Learned estimates of DFT results for possibly hypothetical materials

Calculations on a-AgSeS (atomic ratio Ag:Se:S = 17:57:26) with ML-r²SCAN+rVV10 (remark: a learned potential made the glass) yield a volumetric mass density of 4.70 g/cm³.
Calculations on a-Sc₂₄.₄Y₁₁.₆B₄O₆₀ with ML-r²SCAN+rVV10 (remark: a learned potential made the glass) yield a volumetric mass density of 4.20 g/cm³.
Calculations on a-SiSbSe (atomic ratio Si:Sb:Se = 10:18:72) with ML-r²SCAN+rVV10 (remark: a learned potential made the glass) yield a volumetric mass density of 4.45 g/cm³.
With ML-r²SCAN+rVV10, we obtain for a-La₃₃Si₅.₈O₆₁.₂ (remark: a learned potential made the glass) a volumetric mass density of 5.88 g/cm³.
Calculations on a-GeTe (atomic ratio Ge:Te = 54:46) with ML-r²SCAN+rVV10 (remark: a learned potential made the glass) yield a volumetric mass density of 5.50 g/cm³.
With ML-r²SCAN+rVV10, we obtain for a-SnSe (atomic ratio Sn:Se = 21:79) (remark: a learned potential made the glass) a volumetric mass density of 4.66 g/cm³.
Calculations on a-AgSiSe (atomic ratio Ag:Si:Se = 24:21:55) with ML-r²SCAN+rVV10 (remark: a learned potential made the glass) yield a volumetric mass density of 5.01 g/cm³.
With ML-r2SCAN, we obtain for TaCoLaAl metallic glass (atomic ratio Ta:Co:La:Al = 44:31:18:7) (remark: a learned potential made the glass) a volumetric mass density of 11.05 g/cm³.